# Values estimated by a neural network for possibly hypothetical materials

Q: What does ML-r2SCAN meta-GGA give for ordered K₂.₂₅Li₀.₇₅Sb [Pmmn, #59]?
A: The Poisson ratio is 0.253.

Task: estimate the ML-r2SCAN meta-GGA result for Ca5Ta4O15 [P-3m1].
Answer: Poisson ratio 0.293

Q: What does ML-r2SCAN meta-GGA give for La₂Zn₂InPt [P3m1, #156]?
A: The Poisson ratio is 0.330.

Task: estimate the ML-r2SCAN+rVV10 result for Ca₃TeSe₂ [Immm, #71].
Answer: Poisson ratio 0.224

Task: estimate the ML-r2SCAN meta-GGA result for Pd₃Zn₇ [C2/m, #12].
Answer: Poisson ratio 0.373

Task: estimate the ML-r2SCAN meta-GGA result for SrSc₂SiO₆ [P4/nmm, #129].
Answer: Poisson ratio 0.285

Task: estimate the ML-r2SCAN meta-GGA result for Al₉Si₃B₂ [R3̄m, #166].
Answer: Poisson ratio 0.258

Task: estimate the ML-r2SCAN+rVV10 result for Tl₂Ag₂P₂S₆ [C2/m, #12].
Answer: Poisson ratio 0.330

Task: estimate the ML-r2SCAN meta-GGA result for Sc5Cu8Pd5Au2 [P4/mmm].
Answer: Poisson ratio 0.356

Task: estimate the ML-r2SCAN meta-GGA result for HfFeSi₃ [P31m, #157].
Answer: Poisson ratio 0.251

Task: estimate the ML-r2SCAN meta-GGA result for MgBiAl₂ [Cmcm, #63].
Answer: Poisson ratio 0.346

Task: estimate the ML-r2SCAN+U result for SrCrIrO₅ [P1̄, #2].
Answer: Poisson ratio 0.276

Task: estimate the ML-r2SCAN meta-GGA result for Ca₂MgCu₃As₄ [P4̄m2, #115].
Answer: Poisson ratio 0.309

Q: What does ML-r2SCAN meta-GGA give for RhNiGa₄ [Cmmm, #65]?
A: The Poisson ratio is 0.321.

Q: What does ML-r2SCAN meta-GGA give for Zr4SeC2As [P-6m2]?
A: The Poisson ratio is 0.226.

Q: What does ML-r2SCAN meta-GGA give for Y₄PdZn [F4̄3m, #216]?
A: The Poisson ratio is 0.319.

Q: What does ML-r2SCAN meta-GGA give for Mg₁₂Al₃Zn₄CoNi₂ [P4/mmm, #123]?
A: The Poisson ratio is 0.246.

Q: What does ML-r2SCAN meta-GGA give for BiWO₄F [P1̄, #2]?
A: The Poisson ratio is 0.285.

Q: What does ML-r2SCAN meta-GGA give for Pt2PdGe3 [P4/mmm]?
A: The Poisson ratio is 0.366.

Task: estimate the ML-r2SCAN meta-GGA result for GdRh3Co [Pm-3m].
Answer: Poisson ratio 0.341

Q: What does ML-r2SCAN meta-GGA give for Zr₉V₄Ni [P6₃/mmc, #194]?
A: The Poisson ratio is 0.379.

Q: What does ML-r2SCAN+rVV10 give for Tb₂Sc₂CBi₂ [I4/mmm, #139]?
A: The Poisson ratio is 0.264.

Q: What does ML-r2SCAN meta-GGA give for Co₃Ni₂Pt [Cmmm, #65]?
A: The Poisson ratio is 0.306.

Task: estimate the ML-r2SCAN+rVV10 result for Ca₂YAgSe₄ [P2/m, #10].
Answer: Poisson ratio 0.283

Task: estimate the ML-r2SCAN meta-GGA result for V₆P₅ [Ibam, #72].
Answer: Poisson ratio 0.208

Task: estimate the ML-r2SCAN meta-GGA result for Zr2NiRh [C2/m].
Answer: Poisson ratio 0.391

Q: What does ML-r2SCAN+rVV10 give for C22H26Ni2N8O18 [P-1]?
A: The Poisson ratio is 0.310.

Task: estimate the ML-r2SCAN+U result for Si6O11 [P-1].
Answer: Poisson ratio 0.176

Task: estimate the ML-r2SCAN meta-GGA result for Ag₂SbAsSe₄ [Imma, #74].
Answer: Poisson ratio 0.343

Task: estimate the ML-r2SCAN meta-GGA result for La3Ga5SnO14 [P3].
Answer: Poisson ratio 0.342

Task: estimate the ML-r2SCAN meta-GGA result for K₃Hf₂TaPbO₉ [P1̄, #2].
Answer: Poisson ratio 0.253

Q: What does ML-r2SCAN meta-GGA give for Sc₄Si₃ [I4̄3d, #220]?
A: The Poisson ratio is 0.235.